Estimated by a model fitted to DFT

According to ML-estimated r²SCAN+rVV10, cubic V3Sb(100) on a trigonal La2O3(0001) substrate (remark: this method failed a lab check: work of separation) has an interface separation energy of 1.68 J/m^2. According to ML-estimated r²SCAN+rVV10, tetragonal Zr2Ni(110) on a chalcopyrite AgInTe2(001) substrate (remark: this method failed a lab check: work of separation) has an interface separation energy of 2.79 J/m^2. According to ML-estimated r²SCAN+rVV10, Ag(111) on TiSi(210) (remark: this method has passed no lab check, and failed one on pairs that react) has a work of interfacial separation per unit area of 1.99 J/m^2. At the ML-estimated r²SCAN+rVV10 level, hexagonal Ti2InN(0001) on a tetragonal CrO2(100) substrate shows an interface separation energy of 5.45 J/m^2. At the ML-estimated r²SCAN+rVV10 level, tetragonal NbTe4(111) on a trigonal TiSe2(0001) substrate shows an interface separation energy of 0.25 J/m^2. According to ML-estimated r²SCAN+rVV10, L12 ThRh3(100) on a tetragonal ZnGeAs2(100) substrate (remark: this method failed a lab check: work of separation) has an interface separation energy of 3.4 J/m^2. According to ML-estimated r²SCAN+rVV10, α-BiNbO4(110) on a cubic C(111) substrate has an interface separation energy of 3.03 J/m^2. According to ML-estimated r²SCAN+rVV10, cubic ScPt(111) on a L21 Co2FeAl(100) substrate has an interface separation energy of 3.51 J/m^2.